Properties predicted by machine learning for materials that may not exist:

We ran ML-r²SCAN on a ScSb contact on Si(111), with segregated Mo and found that its interface energy is 0.7 J m-2.

When N on Sn's site in HfNiSn [F-43m] (in the growth that favours it most) is calculated with ML-r²SCAN with HSE06 band edges (remark: further charges may be stable), the defect formation energy with E$_F$ halfway between the VBM and CBM is 6.0 eV.

When monoclinic Ta$_2$NbTe$_4$ [C2/m, No. 12] is calculated with ML-r²SCAN, the predicted band gap E$_g$ is 0.0 eV.

We ran ML-r²SCAN on the (001) surface of orthorhombic Pt$_6$Zn$_5$Ge [Immm, No. 71] and found that its work function is 4.7 eV.

We ran ML-HSE on rhombohedral CoTl$_6$F$_{12}$ [R-3m, No. 166] and found that its predicted band gap E$_g$ is 0.7 eV.

We ran ML-r²SCAN on a-Si$_{23}$Y$_{9.9}$Al$_{2.5}$O$_{64.6}$ (remark: a learned potential made the glass) and found that its predicted band gap including tail states is 4.7 eV.

We ran ML-HSE on triclinic MoSeCl [P-1, No. 2] and found that its predicted band gap E$_g$ is 1.5 eV.

When amorphous Ge29As12Se20S39 is calculated with ML-r²SCAN+D3 (remark: a learned potential made the glass), the formation energy is -0.2 eV/atom.